Predictions of a model fitted to DFT for possibly hypothetical materials.

1. Ba2Sr6Ir [Fm-3m], neutral Ir vacancy, Ir-rich: ML-r²SCAN change of net moment 0.01 μB
2. Zr-Y-Ru-Rh compound ZrYRuRh [P4mm, #99]: ML-r²SCAN interband ε2 (3 eV) 13.1
3. Ac2CaHfO6 [R-3]: ML-PBE0 density 8.39 g/cm³
4. CeAg₂In Heusler compound: ML-r²SCAN vibrational free energy (298 K) -73 meV/atom